Surrogate-model predictions

Zr(0001) in contact with YB-ended aluminium diboride-structured YB2(11−21) was studied in ML-estimated r2SCAN+rVV10 (remark: this method has passed no lab check, and failed one on pairs that react), where its reversible work per unit area to separate the interface into two free surfaces equals 3.47 J/m2.